Surrogate-model predictions for known or invented materials.

With ML-r²SCAN+rVV10, we obtain for I4/mcm Nb5Si3(101) on Fm-3m Yb(100) (remark: this method failed a lab check) an ideal work of separation (W_sep) of 2.46 J/m².
Calculations on the tetragonal InGaAs₂(100) [zincblende (110)]/cubic PbS(110) interface with ML-r²SCAN+rVV10 (remark: this method failed a lab check) yield an ideal work of separation (W_sep) of 0.99 J/m².
Calculations on P6/mmm YSi2(10-10) on P4/nmm SnO(001) with ML-r²SCAN+rVV10 (remark: this method failed a lab check) yield an ideal work of separation (W_sep) of 0.52 J/m².
Calculations on the cubic PrMg₂(100)/cubic Cu(100) interface, lattice match 3 with ML-r²SCAN+rVV10 (remark: this method failed a lab check) yield an ideal work of separation (W_sep) of 2.42 J/m².
With ML-r²SCAN+rVV10, we obtain for the cubic LaAlO₃(110)/hexagonal SrTa₄O₁₁(112̄0) interface (remark: this method failed a lab check) an ideal work of separation (W_sep) of 1.83 J/m².
With ML-r²SCAN+rVV10, we obtain for the trigonal NiTe₂(0001)/cubic Nb(100) interface (remark: this method failed a lab check) an ideal work of separation (W_sep) of 2.68 J/m².
With ML-r²SCAN+rVV10, we obtain for the tetragonal SnO₂(100)/cubic BaSnO₃(100) interface (remark: this method failed a lab check) an ideal work of separation (W_sep) of 1.44 J/m².
Calculations on P4/mbm Nb3B2(100) on I-4 ZnGa2S4(100) with ML-r²SCAN+rVV10 (remark: this method failed a lab check) yield an ideal work of separation (W_sep) of 2.46 J/m².
With ML-r²SCAN+rVV10, we obtain for the cubic BeTe(110)/orthorhombic AgCuS(110) interface, lattice match 2 (remark: this method failed a lab check) an ideal work of separation (W_sep) of 0.60 J/m².
With ML-r²SCAN+rVV10, we obtain for the tetragonal ZrO₂(001)/cubic Fe₃O₄(100) interface (remark: this method failed a lab check) an ideal work of separation (W_sep) of 1.88 J/m².
Calculations on Fm-3m Ag(100) on Pm-3m FeNi3(110) with ML-r²SCAN+rVV10 (remark: this method failed a lab check) yield an ideal work of separation (W_sep) of 2.81 J/m².
Calculations on the tetragonal VNi₃(112)/rhombohedral MnTiO₃(011̄2) interface with ML-r²SCAN+rVV10 (remark: this method failed a lab check) yield an ideal work of separation (W_sep) of 2.31 J/m².
With ML-r²SCAN+rVV10, we obtain for the cubic LiCl(100)/tetragonal SrZrO₃(100) interface, lattice match 3 (remark: this method failed a lab check) an ideal work of separation (W_sep) of 0.90 J/m².
Calculations on P42/mmc PtS(101) on P63/mmc PtSb(10-10) with ML-r²SCAN+rVV10 (remark: this method failed a lab check) yield an ideal work of separation (W_sep) of 1.07 J/m².
Calculations on the orthorhombic YSi(010)/monoclinic MoO₂(010) interface with ML-r²SCAN+rVV10 (remark: this method failed a lab check) yield an ideal work of separation (W_sep) of 2.27 J/m².
With ML-r²SCAN+rVV10, we obtain for the tetragonal YVO₄(110)/cubic Dy₂O₃(110) interface (remark: this method failed a lab check) an ideal work of separation (W_sep) of 1.38 J/m².